Surrogate-model predictions

{"compound": "I41/amd YVO4(100) on R-3m KLaO2(0001)", "method": "ML-r2SCAN+rVV10", "ideal work of separation (W_sep) [J/m2]": 0.53}
{"compound": "titanium aluminide (110) on a PaAs (100) substrate", "method": "ML-r2SCAN+rVV10", "ideal work of separation (W_sep) [J/m2]": 2.62}